At the ML-r2SCAN+rVV10 level, monoclinic Ni3Sn4(001)/chalcopyrite CuInTe2(110) (remark: this method failed a lab check) shows a work of separation per unit area of 1.0 J/m^2. At the ML-r2SCAN+rVV10 level, orthorhombic VB(001)/γ′-Cu3Al(100) (remark: this method failed a lab check) shows a work of separation per unit area of 3.6 J/m^2. At the ML-r2SCAN+rVV10 level, rhombohedral CaGa2As2(10-14)/chalcopyrite CaGeN2(001) (remark: this method failed a lab check) shows a work of separation per unit area of 1.6 J/m^2. At the ML-r2SCAN+rVV10 level, hexagonal ZnO(10-10)/spinel ZnRh2O4(100) (remark: this method failed a lab check) shows a work of separation per unit area of 2.3 J/m^2. At the ML-r2SCAN+rVV10 level, rhombohedral RbLuS2(10-14)/tetragonal Sr3Ti2O7(001) (remark: this method failed a lab check) shows a work of separation per unit area of 1.0 J/m^2. At the ML-r2SCAN+rVV10 level, hexagonal MoS2(0001)/cubic GaSb(110) (remark: this method failed a lab check) shows a work of separation per unit area of 0.2 J/m^2. At the ML-r2SCAN+rVV10 level, body-centered tetragonal In(101)/tetragonal BaO2(001), lattice match 2 (remark: this method failed a lab check) shows a work of separation per unit area of 1.0 J/m^2. At the ML-r2SCAN+rVV10 level, trigonal TiS2(0001)/TiGeO4(100) [I4_1/amd] (remark: this method failed a lab check) shows a work of separation per unit area of 0.3 J/m^2.